| crystal | symmetry | case | method | migration barrier [eV] |
|---|---|---|---|---|
| AuAlS2 | R-3m | Al migration by the interstitial mechanism, charge: 2, path: the easiest | ML-r2SCAN+rVV10 on a learned potential's paths | 1.04 |